Estimates from a network trained on simulations for materials that may not exist (not calculations)

## Zr4Ag2AuAl (R-3m, No. 166)
ML-r2SCAN meta-GGA results
lightness (L*): 77.1